| Compound | Space group | System | Method | Remark | Result |
|---|---|---|---|---|---|
| orthorhombic strontium arsenide Sr₃As₄ | Fdd2 | native strontium interstitial (Srᵢ) | ML-HSE | further charges may be stable | (-/0) charge transition level above the VBM 1.2 eV |
| rhombohedral RhIr₂Al₄ intermetallic | R3̄m | - | ML-r²SCAN | - | predicted band-gap energy 0.0 eV |
| monoclinic magnesium ruthenium chloride Mg₂RuCl₆ | C2/m | - | ML-r²SCAN+rVV10 | - | hole effective mass 6 m₀ |
| Ba3SnTe4 | P4/mmm | - | ML-r²SCAN+rVV10 | - | CBM effective mass 0.21 m₀ |
| AlCa/a-HfO₂ stack, with 4.5 O/nm² at the interface | - | - | ML-r²SCAN | a learned potential made the glass; this method failed a lab check | effective work function 3.3 eV |
| cubic Mo₃Zn intermetallic | Pm3̄n | Zn–Mo antisite pair, charge: 0 | ML-r²SCAN | - | E_f (close antisite pair) 1.9 eV |
| V2HfB6 | Cmc21 | - | ML-r²SCAN | - | unscreened plasma frequency ωp from the r²SCAN functional 4.1 eV |
| orthorhombic strontium nickel boride SrNi₄B(100) slab | Pnma | - | ML-RPBE | - | ΔE_OH* (RPBE) -1.2 eV |
| trigonal radium cadmium oxide RaCd₂O₆(101̄1) slab | P3̄1m | - | ML-r²SCAN | - | ionization potential 4.7 eV |
| orthorhombic Sr₂Ag₃Bi₂Se₅I₃ | Pnma | - | ML-HSE | - | predicted band-gap energy 2.0 eV |
| monoclinic barium potassium fluoride Ba₅K₂F₁₂ | C2/m | - | ML-r²SCAN | - | CBM effective mass 0.6 m₀ |
| orthorhombic Fe₃Al₂Si₄(001)/cubic NaCl(110) | - | - | ML-r²SCAN+rVV10 with HSE06 band edges | this method failed a lab check | n-type SBH 1.6 eV |
| tetragonal BaBiS₂F | P4/nmm | Bi–Ba antisite pair, charge: 0 | ML-r²SCAN+rVV10 | - | E_f (close antisite pair) 1.4 eV |
| a-Ti–Ge–O (28 at.% Ti, 5.3 at.% Ge and 66.7 at.% O) | - | - | ML-r²SCAN | a learned potential made the glass | total dielectric constant (electronic + ionic) 24 |
| cubic Hf₆AuSn intermetallic | Pm3̄ | - | ML-r²SCAN | - | predicted band-gap energy 0.0 eV |
| Td-MoTe₂/1L-α-In₂Se₃ (tetrahedral In down) contact | - | - | ML-r²SCAN+rVV10 | - | unrelaxed work of adhesion 0.2 J/m² |